ML estimates (not simulated directly)

Calculations on orthorhombic TiSc2O5 [Pmmn] with ML-r²SCAN+rVV10 shifted to the HSE06 gap yield a predicted onset above band gap of 0.237 eV.
Calculations on Mn2Ru(CN)6 [P-31m] with ML-r²SCAN shifted to the HSE06 gap yield a predicted onset above band gap of 0.258 eV.
With ML-r²SCAN+rVV10 shifted to the HSE06 gap, we obtain for orthorhombic InLi5S4 [Pmmn] a predicted onset above band gap of 0.104 eV.
Calculations on matlockite-type BaHCl with ML-r²SCAN+rVV10 shifted to the HSE06 gap yield a predicted onset above band gap of 0.775 eV.
With ML-r²SCAN+U shifted to the HSE06 gap, we obtain for triclinic MgCr2P4O14 [P-1] a predicted onset above band gap of 0.218 eV.
With ML-r²SCAN+U shifted to the HSE06 gap, we obtain for monoclinic CuPO3F·2H2O [P2_1/c] a predicted onset above band gap of 0.063 eV.
Calculations on Ruddlesden-Popper MnSr2O4 with ML-r²SCAN+U shifted to the HSE06 gap yield a predicted onset above band gap of 0.274 eV.
With ML-r²SCAN+U shifted to the HSE06 gap, we obtain for monoclinic Si2CoTeO6 [C2/m] a predicted onset above band gap of 0.203 eV.
Calculations on Ca(OH)2 [C2/c] with ML-r²SCAN shifted to the HSE06 gap yield a predicted onset above band gap of 0.060 eV.
With ML-r²SCAN+rVV10 shifted to the HSE06 gap, we obtain for monoclinic Sn2AgF5 [C2/c] a predicted onset above band gap of 0.205 eV.
Calculations on monoclinic Rb2SiSe3 [C2/m] with ML-r²SCAN+rVV10 shifted to the HSE06 gap yield a predicted onset above band gap of 0.460 eV.
Calculations on triclinic NiHg2Rb2Br8 [P-1] with ML-r²SCAN+U+rVV10 shifted to the HSE06 gap yield a predicted onset above band gap of 0.187 eV.
Calculations on monoclinic Ta3ScO9 [P2_1/m] with ML-r²SCAN shifted to the HSE06 gap yield a predicted onset above band gap of 0.284 eV.
With ML-r²SCAN+rVV10 shifted to the HSE06 gap, we obtain for monoclinic Zn3Sb4Te [P2_1/c] a predicted onset above band gap of 0.190 eV.
With ML-r²SCAN+U shifted to the HSE06 gap, we obtain for orthorhombic CrCu3O7 [Ama2] a predicted onset above band gap of 0.092 eV.
Calculations on monoclinic BiYNa2Se4 [P2/m] with ML-r²SCAN+rVV10 shifted to the HSE06 gap yield a predicted onset above band gap of 0.458 eV.
With ML-r²SCAN+rVV10 shifted to the HSE06 gap, we obtain for triclinic Zn3MnLi4Rb4Se8 [P-1] a predicted onset above band gap of 0.226 eV.
With ML-r²SCAN shifted to the HSE06 gap, we obtain for Ba4HfTi3O12 [I4mm] a predicted onset above band gap of 0.465 eV.
Calculations on CsKSnS3 [C2/m] with ML-r²SCAN+rVV10 shifted to the HSE06 gap yield a predicted onset above band gap of 0.154 eV.
Calculations on monoclinic Mn2Ti3Ra4O3F18 [C2/c] with ML-r²SCAN shifted to the HSE06 gap yield a predicted onset above band gap of 0.033 eV.
With ML-r²SCAN+rVV10 shifted to the HSE06 gap, we obtain for rhombohedral Sn2AgCsBr6 [R3] a predicted onset above band gap of 0.068 eV.
With ML-r²SCAN shifted to the HSE06 gap, we obtain for tetragonal CrGaTeO6 [P4_2nm] a predicted onset above band gap of 0.744 eV.
With ML-r²SCAN shifted to the HSE06 gap, we obtain for rhombohedral Pd3Ba2O8 [R-3m] a predicted onset above band gap of 0.352 eV.
With ML-r²SCAN shifted to the HSE06 gap, we obtain for orthorhombic Ag2KAsSe4 [Pnma] a predicted onset above band gap of 0.435 eV.
Calculations on tetragonal MgCa6Ba2Si6O21 [P4_2/mnm] with ML-r²SCAN shifted to the HSE06 gap yield a predicted onset above band gap of 0.554 eV.
Calculations on Ba2OS [R-3m] with ML-r²SCAN+rVV10 shifted to the HSE06 gap yield a predicted onset above band gap of 0.155 eV.
With ML-r²SCAN+U shifted to the HSE06 gap, we obtain for monoclinic V2CoCa3O9 [C2/m] a predicted onset above band gap of 0.289 eV.
Calculations on monoclinic AcCeN2I [P2_1/m] with ML-r²SCAN+rVV10 shifted to the HSE06 gap yield a predicted onset above band gap of 0.161 eV.
Calculations on triclinic NiS6O13 [P-1] with ML-r²SCAN+U shifted to the HSE06 gap yield a predicted onset above band gap of 0.086 eV.
With ML-r²SCAN shifted to the HSE06 gap, we obtain for trigonal Ga2Ba2GeH6 [P3m1] a predicted onset above band gap of 0.312 eV.
Calculations on C13H8NiN7S [P21/m] with ML-r²SCAN+rVV10 shifted to the HSE06 gap yield a predicted onset above band gap of 0.085 eV.
Calculations on tetragonal Ca3SrSe4 [P4/mmm] with ML-r²SCAN shifted to the HSE06 gap yield a predicted onset above band gap of 0.640 eV.